Surrogate-model predictions

1. zinc blende gallium arsenide [F-43m], Al<sub>Ga</sub>–H<sub>i</sub> pair: ML-predicted hybrid DFT (HSE06) (remark: shallow levels aren't counted) (+1/−1) level relative to the valence band maximum 0.83 eV
2. m-hafnia, F<sub>O</sub>–Re<sub>Hf</sub> pair: estimated hybrid DFT (HSE06) (remark: shallow levels aren't counted) (0/−1) level relative to the valence band maximum 4.7 eV
3. α-quartz SiO2 [P3221], Ga on Si's site next to interstitial N: estimated hybrid DFT (HSE06) (remark: shallow levels aren't counted) (0/−1) level relative to the valence band maximum 4.25 eV
4. α-Al2O3 [R-3c], Be on Al's site next to Cl on O's site: ML-estimated hybrid DFT (HSE06) (remark: shallow levels aren't counted) (+2/+1) level relative to the valence band maximum 0.79 eV
5. α-quartz GeO2 [P3121], interstitial Be next to interstitial Mn: surrogate hybrid DFT (HSE06) (remark: shallow levels aren't counted) (+4/+3) level relative to the valence band maximum 1.94 eV
6. wurtzite gallium nitride [P6<sub>3</sub>mc], Va<sub>N</sub>–Ga<sub>i</sub> pair: ML-estimated hybrid DFT (HSE06) (remark: shallow levels aren't counted) (+2/+1) level relative to the valence band maximum 2.4 eV
7. 3C-silicon carbide [F-43m], Te<sub>C</sub>–Si<sub>i</sub> pair: ML-hybrid DFT (HSE06) (remark: shallow levels aren't counted) (+2/+1) level relative to the valence band maximum 1.93 eV
8. cubic yttria [Ia-3], Sr<sub>Y</sub>–Ta<sub>Y</sub> pair: surrogate hybrid DFT (HSE06) (remark: shallow levels aren't counted) (+2/+1) level relative to the valence band maximum 0.17 eV
9. monoclinic IGZO [P2/m], Re<sub>Zn</sub>–Si<sub>Ga</sub> pair, atomically ordered alloy: surrogate hybrid DFT (HSE06) (remark: shallow levels aren't counted) (+4/+3) level relative to the valence band maximum 1.43 eV
10. hexagonal lanthana, Al<sub>La</sub>–S<sub>O</sub> pair: ML-hybrid DFT (HSE06) (remark: shallow levels aren't counted) (+6/+4) level relative to the valence band maximum 1.22 eV
11. monoclinic ZrO2 [P21/c], N on O's site next to a vacancy of Zr: ML-predicted hybrid DFT (HSE06) (remark: shallow levels aren't counted) (+4/+3) level relative to the valence band maximum 0.42 eV
12. wurtzite aluminum nitride, Ge<sub>Al</sub>–Nb<sub>Al</sub> pair: estimated hybrid DFT (HSE06) (remark: shallow levels aren't counted) (0/−1) level relative to the valence band maximum 4.33 eV
13. cubic boron nitride, Lu<sub>B</sub>–K<sub>i</sub> pair: surrogate hybrid DFT (HSE06) (remark: shallow levels aren't counted) (+1/−1) level relative to the valence band maximum 5.58 eV
14. B4 zinc oxide, Al<sub>Zn</sub>–C<sub>O</sub> pair: estimated hybrid DFT (HSE06) (remark: shallow levels aren't counted) (+1/0) level relative to the valence band maximum 1.19 eV
15. monoclinic HZO [Pc], N<sub>O</sub>–Va<sub>Hf</sub> pair, atomically ordered alloy: ML-predicted hybrid DFT (HSE06) (remark: shallow levels aren't counted) (−2/−3) level relative to the valence band maximum 2.91 eV